Estimates, from a fitted model

Columns: ML-estimated volume per atom [Å³]; ML-estimated bulk modulus B [gigapascals]; ML-estimated room-temperature thermal conductivity [W/(m K)]
Dy2Hf18InNi2Pd15 is 18.61 141 12
NiMg₃BrO₆F is 12.04 82 3.3
Tm₄CdGe (thulium cadmium germanide) is 25.4 66 1.8
Ga₁₀Zn₄NbDy₃O₂₆ is 11.81 158 3.0
CeN₂ (cerium nitride) is 12.97 175 11
In₂SrGe₃O₁₀ is 13.28 115 2.8
YPd₁.₆Se₀.₄Si is 18.01 120 12
Ga₀.₆Ge₀.₄ (gallium germanide) is 20.3 65 16
AlGa₂Sr₂ intermetallic is 27.3 39.4 9
Si₀.₉₂Sn₀.₀₈ is 21.0 89 25
Re₂CoLa₅Se₅O₇ is 18.30 95 1.9
Hf₀.₀₁PbSC₁.₉₉H₅N₆Cl is 12.39 22.2 1.1
RbVCu2Se4 is 25.2 25.3 1.0
Pt₃Ag₂S (platinum silver sulfide) is 16.12 151 13
CsTiS₂ (cesium titanium sulfide) is 26.9 34.1 1.2
LaSe₃H₁₀C₂Cl₃ is 15.52 14.7 1.1
H₈S₁₂I₇N₁₆ is 18.79 11.3 1.9
LiO₈S₂Y is 12.17 67 3.0
BaLaB₅O₁₀ is 11.54 80 2.9
V₄H₄BrF [P2₁/c, #14] is 10.30 83 6.4
GdMn₄Sb₈ (gadolinium manganese antimonide) [I4/mmm, #139] is 23.0 63 3.7
C6H6Te is 11.57 8.7 2.8
Mn2Cu3 [P4/nmm] is 13.05 107 34
YbSm₂Os₃ intermetallic is 20.7 131 10
K₂BaNb₄S₁₂ (potassium barium niobium sulfide) is 24.0 32.1 0.8
As₂.₈₅Sb₀.₁₅N₅ is 14.65 49.2 11
ErC₆Se₈ is 24.7 16.5 1.9
FeP₂TeS₇ is 23.7 21.4 1.8
EuRbSb₄O₁₂ is 14.09 110 4.4
Ag₃CrBrO₄ is 16.35 51 0.9
Pr2ScVO6 is 12.51 160 3.5
Ag₂ZnH₁₂N₁₆C₈ is 10.97 19.6 1.5